Task: estimate the ML-r²SCAN+rVV10 result for C14H10O4N2 (P-1, triclinic).
Answer: predicted Eg^dir 2.49 eV

Task: estimate the ML-r²SCAN+rVV10 and r²SCAN result for Rb2SnBi2S6 (P-3, trigonal).
Answer: strongest IR peak position 181 1/cm

Q: What does ML-r2SCAN meta-GGA give for YCoSi3 (Cmmm, orthorhombic)?
A: The interband imaginary permittivity ε″ at 2 eV is 13.4.

Task: estimate the ML-r2SCAN meta-GGA result for La4CoZn3 (P4/mmm, tetragonal).
Answer: average imaginary part of the interband relative permittivity (800–2500 nm) 35.5

Q: What does ML-r²SCAN+rVV10 and r²SCAN give for Ho2MgMnTe5 (P-3m1)?
A: The polaronic hole mass is 0.60 m0.

Q: What does ML-r2SCAN meta-GGA give for Ga8Sn3Te17 (P4, tetragonal)?
A: The density is 5.47 g/cm^3.

Q: What does ML-r2SCAN meta-GGA give for CaIrRu11 (C2/m, monoclinic)?
A: The real part of the dielectric constant at a wavelength of 633 nm is -14.8.

Task: estimate the ML-r2SCAN meta-GGA result for CaZr6AgPt2Au3 (Immm).
Answer: vF,rms 3.17 ×10⁵ m/s